At the ML-r2SCAN meta-GGA level, Mo and Sr on each other's sites in Sr$_{5}$MoNi$_{2}$ intermetallic in I4/mmm, no. 139 (charge: 0) shows a swap energy ΔE$_{swap}$ for two nearby atoms of 2.79 eV.